Estimated by a model fitted to DFT

formula; symmetry; case; theory; remark; result
cubic SiC (silicon carbide); F-43m; migration of the Cr interstitial, 3C, triply positive; estimated r²SCAN; -; migration barrier 3.2 eV
cubic C (carbon); Fd-3m; migration of the Ni interstitial, diamond-cubic, singly positive; estimated r²SCAN; -; migration barrier 0.41 eV
diamond cubic silicon; Fd-3m; As_Si-Cr_i complex; ML-predicted HSE; shallow levels aren't counted; E_CBM - E(+2/+1) 0.53 eV
Si2N2O; Cmc21; P on Si's site next to S on N's site; estimated HSE; shallow levels aren't counted; E(0/−2) - E_VBM 5.26 eV
c-BAs; -; substitutional beryllium on the boron site adjacent to substitutional zinc on the boron site; ML-estimated HSE; -; binding energy of the complex (neutral defects, positive if bound) 0.74 eV
monoclinic hafnium oxide; -; P_O-V_O complex; ML-predicted HSE; shallow levels aren't counted; E(−2/−3) - E_VBM 5.67 eV
cubic TiN (titanium nitride); Fm-3m; vacancy-mediated Sr diffusion on the N sublattice, rock-salt; ML-estimated r²SCAN; -; migration barrier 3.53 eV
wurtzite aluminum nitride; -; pair made of a Zn-on-Al substitution and an interstitial vanadium atom; surrogate HSE; -; binding energy of the complex (neutral defects, positive if bound) 4.36 eV
2H-WSe2; P63/mmc; Hf on W's site next to P on Se's site; ML-predicted HSE; shallow levels aren't counted; E_CBM - E(0/−1) 1.14 eV
beta-Si3N4; P63/m; As on N's site next to interstitial O; ML-estimated HSE; -; binding energy of the complex ((As_N–O_i)^• from As_N^• + O_i^×, positive if bound) 1.98 eV
hexagonal lanthanum oxide; P-3m1; Ag_La-Na_La complex; ML-predicted HSE; -; binding energy of the complex ((Ag_La–Na_La)′′ from Ag_La^× + Na_La′′, positive if bound) 0.56 eV
cubic Y2O3; Ia-3; Hf on Y's site next to P on Y's site; ML-predicted HSE; shallow levels aren't counted; E(−1/−2) - E_VBM 5.03 eV
diamond-cubic germanium; -; Zn_Ge-N_i complex; ML-HSE; -; binding energy of the complex ((Zn_Ge–N_i)′ from Zn_Ge′′ + N_i^•, positive if bound) 1.08 eV
wurtzite GaN; P63mc; Y on Ga's site next to interstitial Co; surrogate HSE; -; binding energy of the complex ((Y_Ga–Co_i)^••• from Y_Ga^× + Co_i^•••, positive if bound) 0.22 eV
trigonal SiO2 (silica); P3221; migration of the C interstitial, α-quartz, doubly positive; ML-estimated HSE; -; migration barrier 1.71 eV
cubic CaF2 (calcium fluoride); Fm-3m; migration of the Be interstitial, fluorite-type, doubly positive; ML-r²SCAN; -; migration barrier 0.93 eV